Output of a DFT surrogate for possibly hypothetical materials (not simulated directly).

crystal  theory  remark  interfacial cleavage energy [J m-2]
Rh(001) on zabuyelite-structured Li2CO3(001)  ML-r2SCAN+rVV10  this method failed a lab check  0.54
Sn(100) on pseudobrookite-structured Ta3N5(110)  ML-r2SCAN+rVV10  this method failed a lab check  0.80
Al3Sc(111) on rutile-structured MgF2(100)  ML-r2SCAN+rVV10  this method failed a lab check  0.38
Ga(010) on HfO2(100) (polar orthorhombic hafnia structure)  ML-r2SCAN+rVV10  this method failed a lab check  0.88
Au(001) on AlPO4(10−12) (berlinite structure)  ML-r2SCAN+rVV10  this method failed a lab check  0.43
Ta(110) on TaB(111) (CrB structure)  ML-r2SCAN+rVV10  this method failed a lab check  5.16
K(110) on GeO2(100) (rutile type)  ML-r2SCAN+rVV10  this method failed a lab check  1.10
Fe(110) on WC-ended W2C(110) (ζ-Fe2N structure)  ML-r2SCAN+rVV10  this method failed a lab check  4.54